Surrogate-model predictions

| Formula | Symmetry | Case | Method | Result |
|---|---|---|---|---|
| h-BN | - | complex of a substitutional Sc impurity at the B site and a substitutional P impurity at the B site | ML-HSE | binding energy (positive if they attract) (P_B(-1) + Sc_B(0) → P_B–Sc_B(-1)) 1.26 eV |
| 4H-SiC | P63mc | As on C's site next to Si on C's site | surrogate HSE | binding energy (positive if they attract) (As_C(+1) + Si_C(+1) → As_C–Si_C(+2)) -0.19 eV |